Estimates, from a fitted model

For each compound: ML-estimated thermal conductivity λ [W/m·K]; ML-estimated atomic volume [Å³]; ML-estimated isotropic shear modulus [GPa]; ML-estimated enthalpy of formation from the elements [eV/atom]; ML-estimated bulk modulus [GPa]
CoGa2S4 | 4.8 19.88 24.4 -0.85 43
ZrCoGe | 7.1 15.46 87 -0.76 160
AgGaS<sub>0.02</sub>Te<sub>1.98</sub> | 1.4 29.6 17.5 -0.32 42
CdGa<sub>2</sub>SiTe<sub>6</sub> | 0.9 31.3 15.9 -0.41 32
SnMo<sub>3</sub>Se<sub>8</sub> [P-6m2, no. 187] | 6.9 21.6 26.3 -0.62 45
B<sub>2</sub>W<sub>2</sub>O<sub>9</sub> | 9 12.07 39.3 -2.32 44
Nd4Zr4TeO17 | 2.1 13.39 76 -3.47 160
CaGa2Si2O8 | 2.8 13.21 36.3 -2.91 90
PrNi<sub>5</sub>P<sub>3</sub> | 8 13.39 74 -0.83 160
La<sub>3</sub>Sm<sub>5</sub>O<sub>12</sub> | 2.0 15.74 56 -3.77 130
CuAgO [Cmcm, no. 63] | 2.2 14.67 11.0 -0.39 76
CaLaNdTiO<sub>6</sub> | 1.8 13.39 74 -3.61 140
Mo<sub>0.818</sub>Zr<sub>0.034</sub>C<sub>0.2</sub>B<sub>1.8</sub> [P6/mmm, no. 191] | 36 8.64 175 -0.33 270
Al<sub>2</sub>Zr<sub>2</sub>O<sub>7</sub> | 3.5 10.59 117 -3.62 200
DyFe4Sb12 [Im-3] | 1.5 22.2 56 -0.21 90
Fe<sub>0.9923</sub>Zr<sub>0.0307</sub>Sb | 3.6 17.68 56 -0.10 90
Li0.95Ag0.05SbSe2 | 1.0 23.7 15.3 -0.65 31
GaSnS3 | 1.5 23.4 17.3 -0.67 33
Cd<sub>3</sub>B<sub>2</sub>Sb<sub>4</sub> | 3.3 24.6 23.0 0.13 52
Na3OH | 3.2 15.16 21.6 -1.00 31
Ce<sub>0.03</sub>La<sub>0.97</sub>SbSe<sub>2</sub>O | 1.2 23.9 25.2 -1.80 57
Sn<sub>0.95</sub>Pb<sub>0.05</sub>Cl<sub>2</sub> | 0.72 26.7 9.7 -1.11 27
AlV4Se8 | 2.0 19.73 38.4 -0.92 90
Cs2SiSb2 | 0.9 41.0 7.0 -0.45 15